Estimates, from a fitted model

# ML-estimated Debye temperature θ_D [K]; ML-estimated highest phonon frequency [wavenumbers]; ML-estimated room-temperature thermal conductivity [W/(cm K)]; ML-estimated formation enthalpy [eV/atom]; ML-estimated volume modulus [GPa]
SnTe2: 153, 173, 0.0166, -0.21, 29
zirconium beryllium oxide Zr$_{4}$Be$_{2}$O: 387, 644, 0.151, -1.0, 140
AlSn$_{3}$ intermetallic: 206, 200, 0.382, -0.08, 54
praseodymium vanadium carbide PrV$_{2}$C: 350, 595, 0.148, -0.39, 130
titanium cobalt arsenide TiCoAs: 482, 328, 0.101, -0.8, 170
VTaTi (Im-3m): 243, 290, 0.157, -0.03, 140
Ca$_{3}$Si$_{14}$Ir$_{3}$Rh$_{4}$: 406, 460, 0.079, -0.67, 150
HoSbPt (F-43m): 262, 169, 0.0296, -1.3, 130
Zr$_{2}$Ni$_{0.34}$Fe$_{0.66}$ intermetallic: 244, 212, 0.077, -0.25, 100
La$_{3}$(B$_{3}$Pd$_{4}$)$_{2}$: 334, 589, 0.194, -0.59, 150
CaPd$_{0.8}$Mn$_{0.2}$Ti$_{2}$O$_{6}$: 565, 785, 0.0245, -2.9, 180
F$_{4}$H$_{2}$O$_{3}$Tl$_{2}$V (P2$_{1}$/c): 193, 2070, 0.0072, -1.9, 29
calcium iridium gallium germanide Ca$_{3}$Ir$_{4}$Ga$_{0.04}$Ge$_{3.96}$: 236, 317, 0.0265, -0.70, 130
Y$_{3}$Bi$_{4}$Pt$_{3}$ intermetallic: 192, 180, 0.0123, -0.9, 100
Hf$_{0.69}$Ta$_{0.31}$ intermetallic (Im$\bar{3}$m): 149, 175, 0.169, -0.04, 110
Ba4Ca3Ag10RuO18: 259, 641, 0.0102, -1.5, 80